These calculated values have been blurred a little, so none is exact

Within approximate HSE06, Be on Ga's site next to C on As's site in zinc-blende GaAs is found to have a neutral binding energy of -0.4 eV.

Within approximate r2SCAN, Au_Co with a neighbouring V_Co in CoSi2 (fluorite-type) is found to have a migration enthalpy (in all three dimensions) of 2.59 eV.

Within approximate HSE06, substitutional S on the N site immediately neighbouring a single Ga atom replacing Al in w-AlN is found to have a complex binding energy, Ga_Al(0) + S_N(0) + e⁻ → Ga_Al–S_N(-1) of 0.32 eV.

The H interstitial as a nearest neighbour of substitutional Hf on the Al site in θ-Al2O3 was studied in approximate HSE06, where its transition level above valence band (0/-1) equals 6.24 eV.

Within approximate HSE06, the Al_Ti-H_i complex in anatase TiO2 is found to have a neutral-state association energy of 2.56 eV.

A N_O substitution paired with a titanium atom occupying a hafnium site in HfO2 (Pca21) was studied in approximate HSE06 (remark: some electrons of N_O–Ti_Hf(-6) may be the host's own; N_O–Ti_Hf(-6) may not be converged), where its transition level for -5/-6 relative to the VBM equals 5.47 eV.

Substitutional Zn on the Ga site immediately neighbouring Be on the Ga sublattice in β-Ga2O3 was studied in approximate HSE06 (remark: the host may rearrange around Be_Ga–Zn_Ga(+2); the host may rearrange around Be_Ga–Zn_Ga(+1)), where its +2/+1 level, VBM-referenced equals 0.22 eV.

Within approximate HSE06, N at an O site beside N at an O site in hexagonal La2O3 (remark: a level of N_O–N_O may be missing) is found to have a binding energy (positive if they attract) (between neutral defects) of 0.96 eV.

Al on Ge's site next to interstitial O in germanium was studied in approximate HSE06, where its energy released by the reaction Al_Ge(-1) + O_i(0) → Al_Ge–O_i(-1) equals 0.37 eV.

The C_Si-O_i complex in quartz (SiO2) (P3221) was studied in approximate HSE06 (remark: the host may rearrange around C_Si–O_i(+2)), where its ε(+2/+1) referenced to the valence band edge equals 0.23 eV.

Within approximate HSE06, Mg in interstitial configuration, q = +2 in wurtzite BeO (remark: In r2SCAN a form with the displaced host atom further from the guest, or the host further rearranged, lies up to 0.2 eV below the lowest compact form) is found to have a rate-limiting migration barrier (within the (0 0 1) plane) of 0.66 eV.

Within approximate HSE06, As on the Si sublattice in the first coordination shell of the C_Si substitutional defect in SiGe, ordered as zinc blende (the real alloy is random) (remark: C_Si(0) can rearrange into a lower defect) is found to have a binding energy with pair and constituents neutral of -0.22 eV.

Zn on Si's site next to interstitial Si in silicon was studied in approximate HSE06 (remark: Zn_Si–Si_i(+1) has rearranged away from the named sites; Zn_Si–Si_i(0) has rearranged away from the named sites), where its +1/0 level, VBM-referenced equals 0.57 eV.

Within approximate HSE06, interstitial O adjacent to Sc at a site normally held by Si in 4H-SiC is found to have a thermodynamic charge transition level (-1/-3) from the valence band of 2.91 eV.

Within approximate HSE06, F in place of one O atom paired with substitutional N on the O sublattice in monoclinic ZrO2 (P21/c) (remark: F_O–N_O(+6) may not be converged; F_O–N_O(+5) may not be converged) is found to have a transition level above valence band (+6/+5) of 0.49 eV.

A Mg atom occupying a B site beside Mg on the B site in cubic BN was studied in approximate HSE06, where its location of ε(0/-1) above the valence band edge equals 0.41 eV.